Machine-learning estimates, not calculations

Calculations on the P-on-As substitution immediately neighbouring substitutional Cu on the Ga site in In0.5Ga0.5As, with In and Ga in alternate (001) planes (the real alloy is mostly random) with ML-predicted HSE06 (remark: shallow levels aren't counted) yield a position of the 0/-1 level above the VBM of 0.12 eV.

Calculations on nitrogen substituting for oxygen next to sulfur replacing an oxygen atom in m-ZrO2 with ML-predicted HSE06 (remark: shallow levels aren't counted) yield a +7/+5 thermodynamic level (from VBM) of 0.97 eV.

With estimated HSE06, we obtain for Ge on Mo's site next to P on S's site in bulk 2H-MoS2 (remark: shallow levels aren't counted) a E(-1/-2) − E_VBM of 0.86 eV.

With ML-predicted HSE06, we obtain for the nearest-neighbour pair of the Co_i defect and Ge substituting for Ga in monoclinic Ga2O3 (remark: shallow levels aren't counted) an energy of the +2/0 transition above the valence band top of 4.04 eV.

Calculations on the Ga_Si-P_N complex in Si2N2O (space group Cmc21) with ML-HSE06 (remark: shallow levels aren't counted) yield a (+3/+1) level measured from the valence band maximum of 0.67 eV.

Calculations on the first-neighbour pair formed by an interstitial Mn atom and one As atom in place of a host In atom in zinc-blende InP (space group F-43m) with ML-estimated HSE06 (remark: shallow levels aren't counted) yield a position of the +2/+1 level above the VBM of 0.38 eV.

With ML-estimated HSE06, we obtain for a missing O atom next to an extra, interstitial K atom in bixbyite Sc2O3 (remark: shallow levels aren't counted) a thermodynamic 0/-1 level above the valence band of 5.51 eV.

Calculations on a complex of Fe at an interstitial site and the Sn-on-Si substitution at nearest-neighbour separation in diamond cubic Si with ML-HSE06 (remark: shallow levels aren't counted) yield a +1/0 charge-state transition energy above the VBM of 0.79 eV.

Calculations on the Zn_C-F_i pair in cubic diamond (C) with ML-predicted HSE06 (remark: shallow levels aren't counted) yield a transition level for +1/0 relative to the VBM of 0.05 eV.

Calculations on Y at a Ge site paired with a Cu atom at an interstitial site in rutile GeO2 with estimated HSE06 (remark: shallow levels aren't counted) yield a +1/0 thermodynamic level (from VBM) of 2.18 eV.

Calculations on Fe on In's site next to Hf on In's site in bixbyite In2O3 with ML-HSE06 (remark: shallow levels aren't counted) yield a transition level for +1/0 relative to the VBM of 2.04 eV.

With ML-estimated HSE06, we obtain for a complex of Ta occupying one Hf site and one Zr atom in an interstitial position at nearest-neighbour separation in Hf0.5Zr0.5O2 in hafnia's polar orthorhombic form, with Hf and Zr in alternate (001) planes (remark: shallow levels aren't counted) a thermodynamic -2/-3 level above the valence band of 5.14 eV.

With ML-HSE06, we obtain for K at a site normally held by Sn as a nearest neighbour of Cr at an interstitial site in rutile SnO2 (space group P42/mnm) (remark: shallow levels aren't counted) a 0/-1 charge-state transition energy above the VBM of 2.01 eV.

With ML-predicted HSE06, we obtain for Ca on Ga's site next to Y on In's site in crystalline InGaZnO4, with Ga and Zn ordered in rows (remark: shallow levels aren't counted) a (+1/0) level measured from the valence band maximum of 0.25 eV.

Calculations on the 1NN complex of interstitial Li with the S-on-O substitution in θ-Al2O3 (space group C2/m) with ML-predicted HSE06 (remark: shallow levels aren't counted) yield a thermodynamic charge transition level (+3/+2) from the valence band of 0.74 eV.

With surrogate HSE06, we obtain for the Se_N-W_B pair in h-BN (space group P63/mmc) (remark: shallow levels aren't counted) a transition level above valence band (+4/+3) of 0.02 eV.

Calculations on Si on the W site next to a Cu_i interstitial in 2H-WS2 (space group P63/mmc) with ML-HSE06 (remark: shallow levels aren't counted) yield a thermodynamic 0/-1 level above the valence band of 0.1 eV.

With surrogate HSE06, we obtain for substitutional Se on the As site and Ti occupying one Ga site on neighbouring sites in cubic GaAs (remark: shallow levels aren't counted) a thermodynamic charge transition level (+2/+1) from the valence band of 0.15 eV.

With ML-predicted HSE06, we obtain for C at a N site paired with Ni in place of one Al atom in wurtzite AlN (space group P63mc) (remark: shallow levels aren't counted) a transition level above valence band (0/-1) of 1.89 eV.

With ML-predicted HSE06, we obtain for the Cl_O-Si_Y complex in bixbyite Y2O3 (remark: shallow levels aren't counted) a -1/-2 charge-state transition energy above the VBM of 5.08 eV.

Calculations on C on Si's site next to Mn on Ge's site in zinc-blende SiGe (an ordered alloy) with ML-HSE06 (remark: shallow levels aren't counted) yield a transition level for +1/0 relative to the VBM of 0.2 eV.

Calculations on the In_Hf-N_i complex in baddeleyite-type HfO2 with estimated HSE06 (remark: shallow levels aren't counted) yield a thermodynamic charge transition level (+1/0) from the valence band of 2.34 eV.

With ML-HSE06, we obtain for the Sc_Zn-V_Zn pair in wurtzite ZnO (remark: shallow levels aren't counted) a thermodynamic charge transition level (0/-1) from the valence band of 0.69 eV.

Calculations on the O vacancy with the Sr-on-Be substitution as its nearest neighbour in wurtzite BeO (space group P63mc) with ML-HSE06 (remark: shallow levels aren't counted) yield a position of the +1/0 level above the VBM of 4.63 eV.